Machine-learning estimates, not calculations

Formula, Symmetry, Case, Functional, Binding energy (positive if they attract) (between neutral defects) [eV]
wurtzite GaN, P63mc, P on N's site next to Sn on Ga's site, ML-estimated HSE06, -0.06